ML estimates

compound  space group  method  optical dielectric constant
TmYO2Cl2  P3m1, #156  ML-HSE  3.41
ZnAlAsSe  R3m, #160  ML-HSE  7.07